Cs2CoCl4 (No. 62) was studied in ML-r²SCAN+U, where its zero-point energy correction equals 22 meV atom⁻¹.
Within ML-r2SCAN meta-GGA, Yb2RuAg6 (No. 225) is found to have a zero-point energy correction of 19 meV atom⁻¹.
Rh2FeAlO6 (R3) was studied in ML-r²SCAN+U, where its zero-point energy correction equals 76 meV atom⁻¹.
CuBe2GaSe4 (No. 121) was studied in ML-r2SCAN meta-GGA, where its zero-point energy correction equals 43 meV atom⁻¹.
Within ML-r2SCAN meta-GGA, LiCuTaO4 (No. 74) is found to have a zero-point energy correction of 67 meV atom⁻¹.
Rb2O3 (No. 36) was studied in ML-r²SCAN+rVV10, where its zero-point energy correction equals 45 meV atom⁻¹.
Within ML-r2SCAN meta-GGA, Ni2NbGa (No. 225) is found to have a zero-point energy correction of 28 meV atom⁻¹.
AlSiTe (No. 166) was studied in ML-r²SCAN+rVV10, where its zero-point energy correction equals 43 meV atom⁻¹.
Sn2BrF3 (No. 198) was studied in ML-r2SCAN meta-GGA, where its zero-point energy correction equals 32 meV atom⁻¹.
Sr12Ca6Hg3Sb2P12 (No. 1) was studied in ML-r²SCAN+rVV10, where its zero-point energy correction equals 28 meV atom⁻¹.
BiOF (No. 109) was studied in ML-r2SCAN meta-GGA, where its zero-point energy correction equals 42 meV atom⁻¹.
MgCo2F12 (P-1) was studied in ML-r²SCAN+U+rVV10, where its zero-point energy correction equals 61 meV atom⁻¹.
Within ML-r2SCAN meta-GGA, SnSO4 (P21/c) is found to have a zero-point energy correction of 85 meV atom⁻¹.
Within ML-r2SCAN meta-GGA, RbLiTmF5 (No. 14) is found to have a zero-point energy correction of 47 meV atom⁻¹.
Within ML-r2SCAN meta-GGA, Cu3SmBi2 (No. 72) is found to have a zero-point energy correction of 19 meV atom⁻¹.
Within ML-r2SCAN meta-GGA, CuZnLaS4 (Imma) is found to have a zero-point energy correction of 34 meV atom⁻¹.